Rough figures, taken from calculations and perturbed at random.

In the approximate r2SCAN description of bismuth substituted for nitrogen at the interface of In0.25Ga0.75N grown on GaN(0001) (areal density 0.95 × 10¹⁴ cm⁻²), the segregation energy from bulk GaN is -1.03 eV.
In this work, the conduction band step from the bottom layer to the top layer for monolayer HfSSe stacked on monolayer MoS2 at the approximate r2SCAN+rVV10 with HSE06 band edges level is -0.83 eV.
For the shift of the VBO and CBO (In0.5Al0.5P − In0.5Ga0.5P) of an interfacial Fe impurity occupying the Al, Ga or In site in the In0.5Al0.5P-on-In0.5Ga0.5P(001) heterostructure (areal density 1.55 × 10¹⁴ cm⁻²), approximate r2SCAN yields about 0.03 eV.
In the approximate r2SCAN description of V_{O}-mediated C_{O} diffusion in wurtzite zinc oxide (neutral charge state), the highest solute-jump saddle-point energy Esp is 1.1 eV.
According to approximate r2SCAN, the unrelaxed W_sep for Ti3Hf deposited on a-SiO2 (remark: a learned potential made the glass) equals 3.22 J m-2.
Turning to Al on Hf's site next to Ti on Hf's site in monoclinic HfO2 (P21/c) (remark: the host may rearrange around Al_Hf–Ti_Hf(+1)), the approximate HSE06 (+1/0) level relative to the valence band maximum amounts to about 0.4 eV.
Within approximate r2SCAN, the grain boundary segregation free energy for the K impurity in W at T = 700 K comes to -2.8 eV.
For the Rh Σ5(310) grain boundary with B at interstitial site 1, the approximate r2SCAN (VASP, on a learned potential's structure, cutoff ev: 450, mesh ang: 32, semicore: True) grain boundary segregation energy per defect is -1.3 eV.
Evaluating the conduction band step from the substrate to the film for P63/mmc MnTe(0001) on P-421m BaSe3(100) with approximate r2SCAN+rVV10 with HSE06 band edges gives 0.4 eV.
Next is monolayer PtTeS stacked on monolayer PtTe2 (remark: unreliable, as it has next to no gap), where approximate r2SCAN+rVV10 with HSE06 band edges puts the conduction band step from the bottom layer to the top layer at about -0.77 eV.
With approximate r2SCAN, the interfacial segregation energy (Si bulk reference) for C in place of Ge or Si at the interface of Si0.5Ge0.5 on Si(111) (0.65×10¹⁴ per cm²) (remark: the alloy is an ordered stand-in) is -0.09 eV.
